According to ML-r2SCAN with HSE06 band edges, the AlGaN2(000-1)–SrVO3 interface (remark: this method failed a lab check) has an electron barrier of 3.41 eV.